According to ML-r²SCAN+rVV10, amorphous InSnZrOx (In:Sn:Zr = 74:20:6) (remark: a learned potential made the glass) has a Young's modulus of 113 GPa.
At the ML-r2SCAN level, thallium in silver at 600 K shows a grain-boundary segregation free energy ΔG_seg of -0.24 eV.
At the ML-r²SCAN+rVV10 with HSE06 band edges level, Cmcm VB(111) on a P6_322 BaAl2O4(0001) substrate (remark: this method failed a lab check) shows an n-SBH of 1.54 eV.
According to ML-r²SCAN+rVV10, CuO10N2H8Br4 (P-1) has a hole effective mass mh* of 17.4 m_0.
According to ML-r2SCAN, Ca2Pt3Si (Cmmm) has a predicted energy gap of 0.00 eV.
At the ML-r2SCAN level, amorphous Al48Si38Mg14 oxide (remark: a learned potential made the glass) shows a total dielectric constant (electronic + ionic) of 6.67.
According to ML-r2SCAN, the (010) orthorhombic Al9Au2Y3 surface (Immm, orthorhombic) has a WF of 4.07 eV.
At the ML-r²SCAN+rVV10 level, the Fm-3m K2SnCl6(110)/Fddd TiGe2(111) interface (remark: this method failed a lab check) shows a work of separation per unit area of 0.38 J/m^2.